Estimated by a model fitted to DFT

Q: What does surrogate r²SCAN+rVV10 give for P6_3/mmc Zr2InN(0001) on a Fm-3m ZrN(100) substrate?
A: The W_sep is 2.39 J/m2.

Task: estimate the surrogate r²SCAN+rVV10 result for I4/mcm TiSb2(101) on a P-3m1 TiTe2(0001) substrate.
Answer: W_sep 0.59 J/m2

Task: estimate the surrogate r²SCAN+rVV10 result for Pm-3m PrB6(111) on a Fd-3m ZnGa2O4(111) substrate (remark: this method failed a lab check: work of separation).
Answer: W_sep 1.91 J/m2

Task: estimate the surrogate r²SCAN+rVV10 result for I4/mmm MoSi2(001) on a Fm-3m Ag(110) substrate.
Answer: W_sep 2.07 J/m2

Task: estimate the surrogate r²SCAN+rVV10 result for P4/mmm CoPt(101) on a Pm-3m MgAu(111) substrate.
Answer: W_sep 2.67 J/m2

Q: What does surrogate r²SCAN+rVV10 give for P-421m BaSe3(100) on R-3m RbSmSe2(0001)?
A: The W_sep is 0.51 J/m2.

Task: estimate the surrogate r²SCAN+rVV10 result for Pb(001) on NaF(001) (rock salt structure) (remark: this method failed a lab check: a work of adhesion's change between two substrates).
Answer: W_sep 0.23 J/m2

Task: estimate the surrogate r²SCAN+rVV10 result for Fm-3m Cu(111) on a R-3m RbSmSe2(0001) substrate (remark: this method failed a lab check: work of separation).
Answer: W_sep 0.38 J/m2

Q: What does surrogate r²SCAN+rVV10 give for Rh(111) on Ti-ended Ti3AlC2(0001) (312 MAX structure) (remark: this method has passed no lab check, and failed one on pairs that react)?
A: The W_sep is 5.96 J/m2.

Q: What does surrogate r²SCAN+rVV10 give for Fm-3m CsF(100) on a Fm-3m K2Te(111) substrate?
A: The W_sep is 0.21 J/m2.

Task: estimate the surrogate r²SCAN+rVV10 result for P4/mmm TiAl(101) on a P4/mmm K2PdCl4(001) substrate (remark: this method failed a lab check: work of separation).
Answer: W_sep 1.66 J/m2

Task: estimate the surrogate r²SCAN+rVV10 result for Cmcm SnSe(010) on a Fm-3m NaCl(100) substrate.
Answer: W_sep 0.26 J/m2

Task: estimate the surrogate r²SCAN+rVV10 result for Im-3m Fe(100) on a Pm-3m TaIr3(111) substrate.
Answer: W_sep 4.61 J/m2

Q: What does surrogate r²SCAN+rVV10 give for P4/mmm TiAl(101) on a P6/mmm CoSn(10-10) substrate?
A: The W_sep is 3.1 J/m2.

Task: estimate the surrogate r²SCAN+rVV10 result for Fd-3m LuIr2(100) on an I-42d SiO2(100) substrate (remark: this method failed a lab check: work of separation).
Answer: W_sep 2.45 J/m2

Task: estimate the surrogate r²SCAN+rVV10 result for Im-3m Na(110) on a Pm-3m Ti3InN(111) substrate.
Answer: W_sep 1.24 J/m2

Task: estimate the surrogate r²SCAN+rVV10 result for P-3m1 Ti2O(0001) on a Pnma SrCO3(001) substrate (remark: this method failed a lab check: work of separation).
Answer: W_sep 0.96 J/m2

Task: estimate the surrogate r²SCAN+rVV10 result for Fd-3m LaRu2(110) on a P-1 HfZrO4(001) [baddeleyite (001)] substrate (remark: this method failed a lab check: work of separation).
Answer: W_sep 2.06 J/m2

Task: estimate the surrogate r²SCAN+rVV10 result for Fd-3m YIr2(100) on a P6_3/mmc Ru(10-10) substrate.
Answer: W_sep 4.43 J/m2

Q: What does surrogate r²SCAN+rVV10 give for I-42d CdGeAs2(100) on a C2/c Ba2ZnO3(001) substrate?
A: The W_sep is 1.11 J/m2.

Task: estimate the surrogate r²SCAN+rVV10 result for Im-3m Mo(110) on a P4_2/mnm IrO2(110) substrate.
Answer: W_sep 4.37 J/m2

Q: What does surrogate r²SCAN+rVV10 give for Fm-3m Ni(111) on P4/nmm SrHBr(001) (remark: this method failed a lab check: work of separation)?
A: The W_sep is 0.5 J/m2.

Q: What does surrogate r²SCAN+rVV10 give for Cmcm AgCuS(100) on R-3m Sr2NI(0001)?
A: The W_sep is 0.45 J/m2.

Task: estimate the surrogate r²SCAN+rVV10 result for Pnma Pt2Ge3(001) on an Im-3m Fe(111) substrate.
Answer: W_sep 3.44 J/m2

Q: What does surrogate r²SCAN+rVV10 give for Im-3m Ir3Ge7(100) on a C2/m TaAs2(10-1) substrate?
A: The W_sep is 1.67 J/m2.

Q: What does surrogate r²SCAN+rVV10 give for Pm-3n V3Ge(100) on a R-3m NaTmS2(0001) substrate (remark: this method failed a lab check: work of separation)?
A: The W_sep is 1.13 J/m2.

Q: What does surrogate r²SCAN+rVV10 give for I4/mmm TiGa3(001) on P21/m Ir4Si5(001)?
A: The W_sep is 3.52 J/m2.

Q: What does surrogate r²SCAN+rVV10 give for Pbca ZnAs(001) on a P4_2/mnm ZnF2(101) substrate?
A: The W_sep is 0.65 J/m2.

Q: What does surrogate r²SCAN+rVV10 give for Cmcm ScGe(111) on Pnma IrSi(011)?
A: The W_sep is 2.47 J/m2.

Q: What does surrogate r²SCAN+rVV10 give for I4_1/amd YSi2(001) on an Amm2 BaTiO3(100) substrate (remark: this method failed a lab check: work of separation)?
A: The W_sep is 1.61 J/m2.

Q: What does surrogate r²SCAN+rVV10 give for Fm-3m Co2MnAl(111) on a Pm-3m MgAg(100) substrate?
A: The W_sep is 3.06 J/m2.

Q: What does surrogate r²SCAN+rVV10 give for Ce(001) on rock salt-structured NbN(110) (remark: this method has passed no lab check, and failed one on pairs that react)?
A: The W_sep is 3.54 J/m2.